Machine-learning estimates for known or invented materials (not first-principles results):

Formula, Space group, Case, Theory, Result
Ti3La7K5Ge4O16F22, C2/c, at 300 K, ML-r2SCAN, κL (isotopically pure) 1.26 W/m-K
Cd3SeO2, C2/c, temperature: 300, ML-r2SCAN, "isotopically pure average lattice thermal conductivity at 300 K (r2SCAN, BTE) 1.46 W/m-K"
Be5PoCs4, I-4, temperature: 300, ML-r²SCAN+rVV10, "isotopically pure average lattice thermal conductivity at 300 K (r2SCAN, BTE) 0.88 W/m-K"
Sr5BaS6, C2/m, at 300 K, ML-r²SCAN+rVV10, κL (isotopically pure) 7.0 W/m-K